Properties predicted by machine learning for real and hypothetical materials

ML-r²SCAN+rVV10 run on 1L ZrS3/Al(111) interface finished: unrelaxed work of separation W_sep = 0.42 J/m²
ML-r²SCAN+rVV10 run on 1L SnS2/Pb(100) interface finished: unrelaxed work of separation W_sep = 0.46 J/m²
ML-r²SCAN+rVV10 run on 1L WSSe (Se side down)/Ir(111) interface finished: unrelaxed work of separation W_sep = 0.98 J/m²
ML-r²SCAN+rVV10 run on 1L WSi2N4/NiTe2 interface finished: unrelaxed work of separation W_sep = 0.28 J/m²